Estimated by a model fitted to DFT

| crystal | theory | work of separation [J/m²] |
|---|---|---|
| R-3c Ni3C(10-14) deposited on Pm-3m HfRu(110) | surrogate r²SCAN+rVV10 | 4.56 |